Approximate values from a learned model for real and hypothetical materials (not simulated directly).

We ran ML-r2SCAN with HSE06 band edges on In vacancy in InGaTeO6 (P-31c) (in the growth that favours it most) (remark: further charges may be stable) and found that its formation energy with Fermi level in mid gap is 6.79 eV.
When Al replacing Ge (AlGe) in In2GeS4 (Pnma) (in the growth that favours it most) is calculated with ML-r2SCAN with HSE06 band edges (remark: further charges may be stable), the formation energy with Fermi level in mid gap is 0.92 eV.
We ran an ML model of the study of a defect (r2SCAN+rVV10, against HSE06's band edges) on Cr replacing In (CrIn) in AgHg2InS4 (Cm) (remark: further charges may be stable) and found that its defect's formation energy in mid-gap, under the growth that favours it is 1.30 eV.
When a P vacancy defect (VP) in Al2SbP (P-4m2) (in the growth that favours it most) is calculated with ML-r2SCAN with HSE06 band edges (remark: further charges may be stable), the formation energy with Fermi level in mid gap is 2.58 eV.
When a Sn vacancy defect (VSn) in AgZn3SnS5 (P1) (in the growth that favours it most) is calculated with ML-r2SCAN with HSE06 band edges (remark: further charges may be stable), the formation energy with Fermi level in mid gap is 1.45 eV.
We ran ML-r2SCAN+rVV10 with HSE06 band edges on interstitial Hg in ZnHgSe2 (Pmn21) (in the growth that favours it most) (remark: further charges may be stable) and found that its formation energy with Fermi level in mid gap is 1.19 eV.
We ran an ML model of the study of a defect (r2SCAN, against HSE06's band edges) on C replacing O (CO) in Cu2GeO3 (Cc) (remark: further charges may be stable) and found that its defect's formation energy in mid-gap, under the growth that favours it is 3.98 eV.
We ran an ML model of the study of a defect (r2SCAN, against HSE06's band edges) on C replacing O (CO) in Mg2SiO4 (Pnma) (remark: further charges may be stable) and found that its defect's formation energy in mid-gap, under the growth that favours it is 4.63 eV.